Calculated results with some random noise added

Q: What does approximate HSE06 give for the F–Mg complex (F_i–Mg_Zr) in monoclinic zirconia (remark: Mg_Zr–F_i can rearrange into a lower defect; F_i can rearrange into a lower defect)?
A: The association energy (energy released on pairing) for Mg_Zr′′ + F_i′ → (Mg_Zr-F_i)′′′ is -0.08 eV.

Q: What does approximate HSE06 give for the vacancy–N complex (V_As–N_As) in zinc blende gallium arsenide (remark: N_As–v_As can rearrange into a lower defect; v_As can rearrange into a lower defect)?
A: The association energy (energy released on pairing) for neutral pair from neutral constituents is -0.08 eV.

Task: estimate the approximate HSE06 result for the La–Ca complex (La_Hf–Ca_Hf) in monoclinic hafnium oxide (space group P21/c).
Answer: association energy (energy released on pairing) for Ca_Hf′′ + La_Hf′ → (Ca_Hf-La_Hf)′′′ 0.03 eV

Task: estimate the approximate HSE06 result for the W–F complex (W_Hf–F_O) in ordered Hf0.5Zr0.5O2 (space group Pc) (ordered mixed crystal).
Answer: association energy (energy released on pairing) for F_O^{•} + W_Hf^{••} → (F_O-W_Hf)^{•••} -0.67 eV

Task: estimate the approximate HSE06 result for the N–Ge complex (N_i–Ge_Si) in diamond cubic silicon (space group Fd-3m).
Answer: association energy (energy released on pairing) for EF at midgap 0.2 eV

Task: estimate the approximate HSE06 result for Ca on Ga's site next to Li on Ga's site in wurtzite GaN (space group P63mc).
Answer: association energy (energy released on pairing) for Ca_Ga′ + Li_Ga′′ → (Ca_Ga-Li_Ga)′′′ -0.74 eV

Task: estimate the approximate HSE06 result for the Sc–C complex (Sc_Si–C_Si) in 4H-silicon carbide.
Answer: association energy (energy released on pairing) for C_Si^{×} + Sc_Si^{×} + h⁺ → (C_Si-Sc_Si)^{•} 0.86 eV

Q: What does approximate HSE06 give for the Hf–Al complex (Hf_Si–Al_Si) in alpha-quartz silica (space group P3221)?
A: The association energy (energy released on pairing) for Al_Si′ + Hf_Si^{×} → (Al_Si-Hf_Si)′ is 0.18 eV.

Q: What does approximate HSE06 give for Be on In's site next to P on In's site in zinc-blende InP (space group F-43m)?
A: The association energy (energy released on pairing) for neutral pair from neutral constituents is 1.22 eV.

Q: What does approximate HSE06 give for the F–F complex (F_i–F_i) in IGZO (InGaZnO4) (space group P2/m) (ordered mixed crystal) (remark: F_i can rearrange into a lower defect)?
A: The association energy (energy released on pairing) for F_i′ + F_i′ → (F_i-F_i)′′ is 0.12 eV.

Task: estimate the approximate HSE06 result for the Mg–Mg complex (Mg_In–Mg_In) in bixbyite indium oxide.
Answer: association energy (energy released on pairing) for Mg_In^{×} + Mg_In^{×} → (Mg_In-Mg_In)^{×} 1.4 eV

Q: What does approximate HSE06 give for Ga on Al's site next to Hf on Al's site in α-Al2O3 (space group R-3c) (remark: some electrons of Ga_Al–Hf_Al(-3) may be the host's own; some electrons of Ga_Al(-2) may be the host's own)?
A: The association energy (energy released on pairing) for Ga_Al′′ + Hf_Al′ → (Ga_Al-Hf_Al)′′′ is 1.07 eV.